Estimates, from a fitted model

Likewise, RbCo2Si2 possesses an ML-estimated highest zone-centre phonon frequency of 525 wavenumbers.
The ML-estimated highest Γ-point phonon frequency of La2HfZnO6 is 82 meV.
In contrast, ZnSnAsN has an ML-estimated highest phonon frequency ω_max of 640 cm⁻¹.
NaGaSe2: ML-estimated highest Γ-point phonon frequency = 270 cm⁻¹
In Li0.4Na0.6AlH2CO5 the ML-estimated highest optical phonon frequency is 2900 cm⁻¹ at room temperature.